{"formula": "Bi2 P2 Se3", "sg": "R-3m", "xc": "ML-r2SCAN+rVV10", "longitudinal wave speed c_L [km s⁻¹]": 3.06}
{"formula": "Ba4 P1", "sg": "I-43m", "xc": "ML-r2SCAN+rVV10", "longitudinal wave speed c_L [km s⁻¹]": 2.55}
{"formula": "C4 Cr1 Gd1 Ti1", "sg": "Pmmn", "xc": "ML-DFT-r2SCAN", "longitudinal wave speed c_L [km s⁻¹]": 7.01}
{"formula": "TeZrNi2P2", "sg": "P63/mmc", "xc": "ML-DFT-r2SCAN", "longitudinal wave speed c_L [km s⁻¹]": 5.18}
{"formula": "Co1 Hf3 N1", "sg": "Cmcm", "xc": "ML-DFT-r2SCAN", "longitudinal wave speed c_L [km s⁻¹]": 4.93}
{"formula": "Ga2Au3Zn3", "sg": "P-6m2", "xc": "ML-DFT-r2SCAN", "longitudinal wave speed c_L [km s⁻¹]": 3.41}
{"formula": "Pd5GaSe2", "sg": "I-42m", "xc": "ML-r2SCAN+rVV10", "longitudinal wave speed c_L [km s⁻¹]": 3.72}
{"formula": "Cu1 Rh3 Sc4", "sg": "Pmn21", "xc": "ML-DFT-r2SCAN", "longitudinal wave speed c_L [km s⁻¹]": 5.23}
{"formula": "Ag1 F1 H1 O1", "sg": "P212121", "xc": "ML-DFT-r2SCAN", "longitudinal wave speed c_L [km s⁻¹]": 3.97}
{"formula": "Li8YHf2SnPd4", "sg": "I4/mmm", "xc": "ML-DFT-r2SCAN", "longitudinal wave speed c_L [km s⁻¹]": 4.14}
{"formula": "Au4 Co6 Mn1 Pd6", "sg": "Pmmm", "xc": "ML-DFT-r2SCAN", "longitudinal wave speed c_L [km s⁻¹]": 4.36}
{"formula": "Al1 Pt1 Sc4", "sg": "F-43m", "xc": "ML-DFT-r2SCAN", "longitudinal wave speed c_L [km s⁻¹]": 4.99}
{"formula": "Al5 Ni3 Zr2", "sg": "Cmc21", "xc": "ML-DFT-r2SCAN", "longitudinal wave speed c_L [km s⁻¹]": 6.56}
{"formula": "Ge2 O4 S1", "sg": "I41/a", "xc": "ML-r2SCAN+U", "longitudinal wave speed c_L [km s⁻¹]": 3.40}
{"formula": "Fe19 Pd3 Pt3 Te1", "sg": "F-43m", "xc": "ML-DFT-r2SCAN", "longitudinal wave speed c_L [km s⁻¹]": 4.99}
{"formula": "B1 Co2 Ge1 Y1", "sg": "I4mm", "xc": "ML-DFT-r2SCAN", "longitudinal wave speed c_L [km s⁻¹]": 6.31}